Machine-learning estimates, not calculations

At the ML-estimated HSE06 level, a complex of a lithium interstitial and an iron interstitial in m-HfO₂ shows a binding energy (positive if they attract) (between neutral defects) of 0.42 eV.
According to ML-estimated HSE06, a complex of an iron interstitial and a carbon self-interstitial in 4H-SiC (P6₃mc) (remark: shallow levels aren't counted) has a transition level above valence band (+2/+1) of 0.88 eV.
According to ML-predicted HSE06, a complex of barium substituting for zinc and silver substituting for zinc in monoclinic ZnGaInO₄ (P2/m) (ordered alloy structure) has a binding energy (positive if they attract) (Fermi level at mid-gap) of 0.13 eV.
At the ML-predicted HSE06 level, Te on O's site next to a vacancy of O in bixbyite In2O3 (Ia-3) (remark: shallow levels aren't counted) shows a transition level above valence band (+8/+6) of 0.14 eV.
At the ML-estimated HSE06 level, a complex of tantalum substituting for hafnium and germanium substituting for zirconium in monoclinic ZrHfO₄ (Pc) (ordered alloy structure) (remark: shallow levels aren't counted) shows a transition level below conduction band (-1/-2) of 0.65 eV.
At the ML-estimated HSE06 level, a complex of a lithium interstitial and a cobalt interstitial in diamond cubic Si (Fd3̄m) shows a binding energy (positive if they attract) (Fermi level at the conduction band's bottom) of 0.27 eV.
According to ML-HSE06, gallium-vacancy-assisted migration of gallium-site lithium in wurtzite GaN (net charge -5) has a migration barrier of 2.02 eV.
At the surrogate HSE06 level, a complex of a nitrogen self-interstitial and the aluminum vacancy in 2H-AlN (remark: shallow levels aren't counted) shows a transition level above valence band (+1/0) of 1.67 eV.
According to ML-predicted HSE06, In on Zr's site next to interstitial vanadium (V, which isn't a vacancy) in monoclinic ZrO2 (P21/c) (remark: shallow levels aren't counted) has a transition level above valence band (+1/0) of 3.46 eV.
At the surrogate r2SCAN level, Ruᵢ diffusion in corundum Al₂O₃ (net charge +4) shows a migration barrier of 4.25 eV.
At the ML-HSE06 level, Sn on Cd's site next to interstitial Li in zinc-blende CdTe (F-43m) shows a binding energy (positive if they attract) (Fermi level at the valence band's top) of -0.64 eV.
At the ML-HSE06 level, carbon-vacancy-assisted migration of carbon-site hydrogen in diamond-cubic C (singly negative) shows a migration barrier of 3.71 eV.
At the ML-estimated HSE06 level, Sn migration by the interstitial mechanism in ZrSiO4 (I41/amd) (zircon-type, charge +2) shows a migration barrier of 0.79 eV.
According to ML-predicted HSE06, F on Si's site next to K on Ge's site in zinc-blende SiGe (F-43m) (an ordered alloy) has a binding energy (positive if they attract) (F_Si(+1) + K_Ge(0) → F_Si–K_Ge(+1)) of 3.3 eV.
At the ML-r2SCAN level, arsenic-vacancy-assisted migration of arsenic-site oxygen in zinc-blende GaAs (doubly positive) shows a migration barrier of 2.43 eV.
At the estimated HSE06 level, a complex of lanthanum substituting for beryllium and calcium substituting for beryllium in alpha-BeO (remark: shallow levels aren't counted) shows a transition level above valence band (+1/-1) of 7.88 eV.